Estimates, from a fitted model

Columns: ML-estimated thermal conductivity k [W/(cm K)]; ML-estimated characteristic Debye temperature [K]; ML-estimated volume per atom [Å³]
SnBiTe3 0.0062 156 33.2
Sc3Te2Se2 0.063 260 25.3
AuHoAs2 0.136 219 19.86
FeAgSeHf 0.054 221 16.95
RbS3Se3V5 0.0184 266 19.52
Tm2Te3 0.0153 190 32.7
Rb5Ge0.03Si0.97P3 0.0081 167 32.6
AuAgRb2Cl6 0.0070 145 28.6